Estimates for ideal, clean interfaces

Fm-3m ScB12(111) on P-31c Ti3O(10-10) was studied in ML-r2SCAN+rVV10, where its ideal work of separation (W_sep) equals 5.42 J m⁻².
Fm-3m Rh (100) grown on P4/nmm LaCuOS (101) was studied in ML-r2SCAN+rVV10 (remark: this method failed a lab check: work of separation), where its ideal work of separation (W_sep) equals 2.08 J m⁻².
Pm-3m SrMg (100) grown on Pm-3m Mg3NF3 (100) was studied in ML-r2SCAN+rVV10 (remark: this method failed a lab check: work of separation), where its ideal work of separation (W_sep) equals 1.15 J m⁻².
Within ML-r2SCAN+rVV10, R-3c Ga2O3 (01-12) grown on C2/c Ta2O5 (100) is found to have an ideal work of separation (W_sep) of 2.93 J m⁻².
Within ML-r2SCAN+rVV10, P63/mmc Nb4AlC3 (0001) grown on Fm-3m PrH2 (110) is found to have an ideal work of separation (W_sep) of 2.21 J m⁻².
Within ML-r2SCAN+rVV10, P63/mmc Sr (10-10) grown on P63/mmc Ru (0001) is found to have an ideal work of separation (W_sep) of 2.44 J m⁻².
Within ML-r2SCAN+rVV10, P63/mmc Ta2AlC (0001) grown on P63mc BeO (0001)A (remark: this method failed a lab check: work of separation) is found to have an ideal work of separation (W_sep) of 3.12 J m⁻².
Within ML-r2SCAN+rVV10, Fm-3m Pt (111) grown on Fm-3m Au (110) is found to have an ideal work of separation (W_sep) of 2.9 J m⁻².
Within ML-r2SCAN+rVV10, Cc Cu2SiSe3(010) on R-3m RbTmS2(0001) is found to have an ideal work of separation (W_sep) of 0.27 J m⁻².
Within ML-r2SCAN+rVV10, P63/mmc Er (0001) grown on Pnma BaBr2 (001) (remark: this method failed a lab check: work of separation) is found to have an ideal work of separation (W_sep) of 0.74 J m⁻².
Within ML-r2SCAN+rVV10, Fm-3m PbSe(100) on P-3m1 MgI2(0001) is found to have an ideal work of separation (W_sep) of 0.23 J m⁻².
Im-3m W (110) grown on Fm-3m Li3Sb (111) was studied in ML-r2SCAN+rVV10 (remark: this method failed a lab check: work of separation), where its ideal work of separation (W_sep) equals 1.66 J m⁻².
Fm-3m CsH (110) grown on I-42d CuInSe2 (101) was studied in ML-r2SCAN+rVV10, where its ideal work of separation (W_sep) equals 0.74 J m⁻².
Pm-3m RbAu (110) grown on I-42d AgInS2 (110) was studied in ML-r2SCAN+rVV10, where its ideal work of separation (W_sep) equals 0.86 J m⁻².
Within ML-r2SCAN+rVV10, I4/m Hf5Te4 (110) grown on P-43m Cu3NbS4 (100) (remark: this method failed a lab check: work of separation) is found to have an ideal work of separation (W_sep) of 0.98 J m⁻².
Within ML-r2SCAN+rVV10, I-4 Ni3P (110) grown on Fd-3m LaNi2 (111) is found to have an ideal work of separation (W_sep) of 2.57 J m⁻².
Fm-3m Al (111) grown on Fd-3m YNi2 (110) was studied in ML-r2SCAN+rVV10, where its ideal work of separation (W_sep) equals 3.65 J m⁻².
P42/mnm RuO2 (110) grown on P4/nmm BiOCl (001) was studied in ML-r2SCAN+rVV10 (remark: this method failed a lab check: work of separation), where its ideal work of separation (W_sep) equals 0.41 J m⁻².
P21/m Ta2Se3 (10-1) grown on Pbcn W2C (010) was studied in ML-r2SCAN+rVV10, where its ideal work of separation (W_sep) equals 1.88 J m⁻².
Within ML-r2SCAN+rVV10, Pm-3m CoAl (110) grown on I41md TaP (101) is found to have an ideal work of separation (W_sep) of 3.43 J m⁻².
Fm-3m LaH2(110) on R-3m LiPb(11-20) was studied in ML-r2SCAN+rVV10, where its ideal work of separation (W_sep) equals 1.03 J m⁻².
Cmcm NiB (111) grown on P4/nmm BiOBr (001) was studied in ML-r2SCAN+rVV10 (remark: this method failed a lab check: work of separation), where its ideal work of separation (W_sep) equals 0.31 J m⁻².
Within ML-r2SCAN+rVV10, Pmmn Cu3Ge (001) grown on C2/c Cu6Sn5 (110) is found to have an ideal work of separation (W_sep) of 2.25 J m⁻².
Within ML-r2SCAN+rVV10, R-3m HgIn (01-12) grown on R-3 Mo3Te4 (10-11) is found to have an ideal work of separation (W_sep) of 0.85 J m⁻².